Estimates, from a fitted model

# ML-estimated fundamental band gap [eV]; ML-estimated bulk modulus [GPa]
K₂FeGe₂.₉₄Si₀.₀₆Se₈, 1.8, 21.4
HgCu₂Cl₄, 2.5, 24.9
CoZrS₃, 0.8, 61
ZrGe₂PbO₇, 4.0, 100
CaCsErS₃, 3.8, 45.4
AlF₂LiS₆, 2.9, 23.0
In₁.₈₂Zn₀.₁₈O₃ [Ia3̄, #206], 3.5, 176
YH₆N₂Cl₃, 5.6, 20.9
Gd₃Ti₂O₈Cl, 3.5, 136
CsYMnSe₃, 2.0, 26.5
Bi₂Mo₀.₉₇W₀.₀₃O₆, 2.5, 52
Ta₂Bi₂PbSe₉ [Cmc2₁, #36], 0.8, 38.1
LaAl₃B₄O₁₂, 7.3, 180
Si4P4Ir, 1.8, 131
KCaPO₄ [Pnma, #62], 7.7, 62
TbRbTe₂, 2.2, 29.3
Mg2Mn3Cd4As6S18, 2.1, 38.9
Cs₂RbBiCl₆, 3.3, 15.4
CsAgSe, 1.7, 21.5
Cs2Sn2Zn2.94Cd0.06S8, 3.0, 24.1
SrZr(TaS₄)₂, 1.3, 39.8
TeCl, 1.7, 15.5
KIn₀.₉Ga₀.₁Se₂, 2.5, 23.0
Cd₂MnWO₆, 2.4, 144